Surrogate-model predictions

Task: estimate the ML-predicted HSE06 result for a Cu atom at an interstitial site next to interstitial Ni in ferroelectric orthorhombic HfO2.
Answer: binding energy at E_F = mid-gap 0.18 eV